Estimated by a model fitted to DFT

At the ML-predicted HSE06 hybrid DFT level, Mg on Ge's site next to interstitial F in α-quartz GeO2 [P3121] shows a complex binding energy for (Mg_{Ge}–F_{i})[-3] formed from Mg_{Ge}[-2] + F_{i}[-1] (energy released on pairing) of -1.03 eV.

At the ML-estimated HSE06 hybrid DFT level, the (Cl_{N} + V_{N}) complex in sinoite (disilicon dinitride oxide) shows a complex binding energy for Fermi level at the conduction band minimum (energy released on pairing) of -0.16 eV.

At the ML-estimated HSE06 hybrid DFT level, the (Zn_{Si} + Li_{i}) complex in low quartz (silicon dioxide) shows a complex binding energy for neutral defects (energy released on pairing) of 7.41 eV.

According to ML-HSE06 hybrid DFT, La on Ga's site next to interstitial N in beta-Ga2O3 [C2/m] has a complex binding energy for Fermi level at the conduction band minimum (energy released on pairing) of 0.36 eV.

At the surrogate HSE06 hybrid DFT level, the (K_{Si} + N_{Si}) complex in diamond cubic silicon shows a complex binding energy for neutral defects (energy released on pairing) of 2.76 eV.

At the ML-HSE06 hybrid DFT level, the (Mg_{Zn} + Y_{Zn}) complex in wurtzite zinc(II) oxide [P6_3mc] shows a complex binding energy for (Mg_{Zn}–Y_{Zn})[+1] formed from Mg_{Zn}[0] + Y_{Zn}[+1] (energy released on pairing) of 0.01 eV.

According to estimated HSE06 hybrid DFT, the (Cu_{i} + Ni_{i}) complex in monoclinic hafnium dioxide has a complex binding energy for (Cu_{i}–Ni_{i})[+4] formed from Cu_{i}[+2] + Ni_{i}[+2] (energy released on pairing) of -0.71 eV.

At the ML-predicted HSE06 hybrid DFT level, the (Mo_{Ga} + C_{i}) complex in zinc-blende gallium(III) arsenide shows a complex binding energy for neutral defects (energy released on pairing) of 0.98 eV.

According to ML-estimated HSE06 hybrid DFT, Na on Al's site next to Ti on Al's site in θ-Al2O3 [C2/m] has a complex binding energy for (Na_{Al}–Ti_{Al})[+1] formed from Na_{Al}[0] + Ti_{Al}[+1] (energy released on pairing) of 0.45 eV.

According to ML-predicted HSE06 hybrid DFT, Ag on Ti's site next to Zr on Ti's site in anatase TiO2 [I41/amd] has a complex binding energy for (Ag_{Ti}–Zr_{Ti})[+1] formed from Ag_{Ti}[+1] + Zr_{Ti}[0] (energy released on pairing) of 0.03 eV.

According to ML-predicted HSE06 hybrid DFT, the (Sc_{Ga} + Zn_{Ga}) complex in cubic gallium(III) phosphide has a complex binding energy for neutral defects (energy released on pairing) of 0.02 eV.

According to ML-HSE06 hybrid DFT, the (V_{Hf} + O_{i}) complex in monoclinic ordered Hf0.5Zr0.5O2 [Pc] (compositionally ordered alloy) has a complex binding energy for (V_{Hf}–O_{i})[-4] formed from V_{Hf}[-4] + O_{i}[0] (energy released on pairing) of 1.29 eV.